{"formula": "fluorite-structured BaF2(110)–Mg(0001) interface", "xc": "ML-r2SCAN+rVV10 with HSE06 band edges", "Schottky barrier to the conduction band [eV]": 2.3}
{"formula": "NbCr2 deposited on Ga2AsP(001)", "xc": "ML-DFT-r2SCAN", "interface energy per unit area [J/m²]": 0.6}
{"formula": "BP(110)/BaHBr(001)", "xc": "ML-r2SCAN+rVV10 with HSE06 band edges", "valence band step from BaHBr to BP [eV]": 0.4}
{"formula": "La0.7Hf0.3O1.41Zn0.16 in contact with 4H-SiC", "xc": "ML-r2SCAN with hybrid band edges", "remark": "a learned potential made the glass; this method failed a lab check", "electron injection barrier [eV]": 0.1}
{"formula": "GaS", "sg": "P-6m2", "case": "P on S's site", "xc": "ML-DD-RSH-CAM", "remark": "further charges may be stable", "(0/1−) thermodynamic transition level above the valence band edge [eV]": 0.8}
{"formula": "Zn(0001)/SnS2 monolayer", "xc": "ML-r2SCAN+rVV10", "unrelaxed work of adhesion [J/m²]": 0.5}
{"formula": "CaHg3Sb2I2 (110)", "sg": "No. 87", "case": "from the bulk band edges", "xc": "ML-r2SCAN+rVV10", "ionization potential [eV]": 5.2}
{"formula": "BaCrTeO6", "sg": "C2", "xc": "ML-r2SCAN+U", "shear modulus G [GPa]": 40}